# Values estimated by a neural network for materials that may not exist (not calculations)

| Formula | Symmetry | Functional | Remark | Result |
|---|---|---|---|---|
| orthorhombic TiZr2Ni4Ge2Zn2 | Immm | ML-DFT-r2SCAN | - | estimated electronic band gap 0.00 eV |
| tetragonal SmSF (001) with an orthorhombic ZnSiN2 (010) overlayer, lattice match 2 | - | ML-r2SCAN+rVV10 with HSE06 band edges | 4f levels left out | valence band offset Ev(ZnSiN2) − Ev(SmSF) -0.40 eV |